Cu5Si2S in P42/m was studied in ML-DFT (r2SCAN), where its Drude plasma frequency equals 3.7 eV. hexagonal Co3Si in #194 was studied in ML-r2SCAN, from the Fermi surface, where its average unscreened plasma frequency equals 4.8 eV. Within ML-r2SCAN+rVV10, trigonal Sc2Ta6Te11Pt in #156 is found to have a Drude plasma frequency of 1.4 eV. Ti2Co5GaB2 in Imm2 was studied in ML-DFT (r2SCAN), where its Drude plasma frequency equals 2.3 eV.